Output of a DFT surrogate for possibly hypothetical materials (not calculations).

amorphous Al45Ta26Sc21Si8 oxide by ML-HSE06 (remark: a learned potential made the glass) -> estimated electronic gap counting tail states 5.12 eV
amorphous Al44Si42La14 oxynitride with 20% N by ML-HSE06 (remark: a learned potential made the glass) -> estimated electronic gap counting tail states 4.48 eV